# Properties predicted by machine learning for known or invented materials (not simulated directly)

| compound | space group | case | method | remark | result |
|---|---|---|---|---|---|
| Y16W7ReO48 | P1 | - | ML-r2SCAN | - | hole eff. mass 25.2 mₑ |
| NbFeTe3 (2L) | - | - | ML-r2SCAN+rVV10 | this method failed a lab check | ideal work of separation 0.336 J m⁻² |
| C15 ZrW2 (110) grown on monoclinic MnPS3 (001) | - | - | ML-r2SCAN+rVV10 | this method failed a lab check | work of separation W_sep 2.91 J m⁻² |
| IrY2Ru3 | P4/mmm | (001) surface | ML-RPBE | - | O adsorption energy (RPBE) -1.22 eV |
| Li3CaAl3CdSe2S6 | No. 7 | - | ML-r2SCAN | - | static ε_r 8.1 |
| Ba2Ti3O8 | C2/c | - | ML-r2SCAN+U | - | hole eff. mass 4.2 mₑ |
| Si(TeO3)2 | No. 205 | O interstitial | ML-DD-RSH-CAM | further charges may be stable | ε(0/+) − E_v 2.17 eV |
| melt-quenched amorphous aluminum titanium silicon oxide (Al0.82Ti0.09Si0.09O1.59) | - | - | ML-r2SCAN+rVV10 | a learned potential made the glass | formation energy -3.20 eV/atom |
| InNbB2O6 | Pmn21 | - | ML-r2SCAN+U and HSE06 | - | static ε_r 19.4 |
| boron in ruthenium at 900 K | - | - | ML-r2SCAN | - | intergranular segregation free energy -1.58 eV |
| Mo(110) on MgAl2O4(001) (spinel structure) | - | - | ML-r2SCAN+rVV10 with HSE06 band edges | - | Schottky barrier height for electrons 2.84 eV |
| Mg5Pd4Sb4 | No. 215 | - | ML-r2SCAN | - | bulk modulus B_0 85 GPa |
| LaGdTa4N2O10 | No. 4 | - | ML-HSE06 | - | estimated energy gap 3.83 eV |
| 1L-InSe in contact with NiTe2 | - | - | ML-r2SCAN+rVV10 with HSE06 band edges | this method failed a lab check | Schottky barrier height for electrons 0.55 eV |
| Yb3Mo2Zn2As4 | P-3m1 | - | ML-r2SCAN | - | bulk modulus B_0 83 GPa |
| amorphous SiO2/HfO2 with an oxide layer of 50% Rb and 50% Nd | - | - | ML-r2SCAN | a learned potential made the glass; this method failed a lab check; the HfO2 is largely crystalline | ΔV_th -1.307 V |